Machine-learning estimates, not calculations

film of hexagonal Pt2Si3(10-10) on monoclinic Gd3BiO3(100); estimated r²SCAN+rVV10 (remark: this method failed a lab check: work of separation); separation work 1.63 J/m^2